Surrogate-model predictions

Within surrogate r2SCAN+rVV10, a TiB₂(0001) [P6/mmm]/6H SiC(0001)A junction (remark: this method failed a lab check: work of separation) is found to have a work of separation of 5.45 J/m².

I4/mcm Ta2B(001) on I4/mcm Ba3TiS5(001) was studied in surrogate r2SCAN+rVV10 (remark: this method failed a lab check: work of separation), where its work of separation equals 1.6 J/m².

Within surrogate r2SCAN+rVV10, a MoP(101̄0) [P6̄m2]/LaOCl(001) [P4/nmm] junction (remark: this method failed a lab check: work of separation) is found to have a work of separation of 0.29 J/m².

Within surrogate r2SCAN+rVV10, a MoO₂(101̄) [P2₁/c]/SrHg(111) [Pm3̄m] junction is found to have a work of separation of 1.94 J/m².

an Ir(110) [Fm3̄m]/Cu₃VSe₄(100) [P4̄3m] junction was studied in surrogate r2SCAN+rVV10 (remark: this method failed a lab check: work of separation), where its work of separation equals 2.03 J/m².

Within surrogate r2SCAN+rVV10, a CuAlTe₂(110) [I4̄2d]/WSe₂(0001) [P6₃/mmc] junction is found to have a work of separation of 0.21 J/m².

Within surrogate r2SCAN+rVV10, a PtCoO₂(0001) [R3̄m]/Cu₃Sn(100) [Pmmn] junction is found to have a work of separation of 4.8 J/m².

a Li(111) [Im3̄m]/Ti₅Al₂C₃(0001) [R3̄m] junction was studied in surrogate r2SCAN+rVV10, where its work of separation equals 1.91 J/m².

a Ba₃V₂O₈(011̄2) [R3̄m]/TbNiSb(110) [F4̄3m] junction was studied in surrogate r2SCAN+rVV10, where its work of separation equals 0.91 J/m².

Within surrogate r2SCAN+rVV10, an InN(112̄0) [P6₃mc]/CdSnP₂(100) [I4̄2d] junction is found to have a work of separation of 1.33 J/m².

Fm-3m Au(111) on P63/mcm Nb5N6(0001) was studied in surrogate r2SCAN+rVV10, where its work of separation equals 2.43 J/m².

Within surrogate r2SCAN+rVV10, a Co₂FeSi(100) [Fm3̄m]/YSi₂(101) [I4₁/amd] junction is found to have a work of separation of 3.94 J/m².